crystal	space group	functional	result
Y4V8O15	Cm	ML-r2SCAN	cohesive energy of the solid 6.47 eV per atom
PbAg(SO4)2	C2/m	ML-r2SCAN	longitudinal sound velocity 3.73 km s⁻¹
Al15Zn2Co18Cu	R-3	ML-r2SCAN	ZPE 48.2 meV per atom
Sr4ZnIn	P4/mmm	ML-r2SCAN	C11 36 GPa